Surrogate-model predictions

In_Hf–V_O in zircon-type HfSiO4 was studied in surrogate HSE06, where its binding energy (positive if they attract) (In_Hf(-1) + v_O(0) → In_Hf–v_O(-1)) equals 0.81 eV.

Be_In–S_P in zinc blende InP was studied in ML-HSE06, where its binding energy (positive if they attract) (Be_In(-1) + S_P(+1) → Be_In–S_P(0)) equals 0.43 eV.

Within estimated HSE06, F_N–C_i in wurtzite GaN (space group P6_3mc) is found to have a binding energy (positive if they attract) (F_N(+1) + C_i(0) → F_N–C_i(+1)) of 2.34 eV.

Within ML-HSE06, C_O–Zn_La in A-La2O3 is found to have a binding energy (positive if they attract) (C_O(-2) + Zn_La(-1) → C_O–Zn_La(-3)) of 0.59 eV.

C on Hf's site next to Nb on Hf's site in monoclinic HfO2 (space group P21/c) was studied in ML-estimated HSE06, where its binding energy (positive if they attract) (C_Hf(-1) + Nb_Hf(0) → C_Hf–Nb_Hf(-1)) equals 0.73 eV.

Be on Al's site next to interstitial Fe in wurtzite AlN (space group P63mc) was studied in ML-HSE06, where its binding energy (positive if they attract) (Fermi level at mid-gap) equals 1.27 eV.

Mg_Si–Pt_Si in diamond cubic Si (space group Fd-3m) was studied in estimated HSE06, where its binding energy (positive if they attract) (Fermi level at mid-gap) equals 2 eV.

Be on Zr's site next to F on O's site in monoclinic ZrO2 (space group P21/c) was studied in ML-HSE06, where its binding energy (positive if they attract) (between neutral defects) equals 4.31 eV.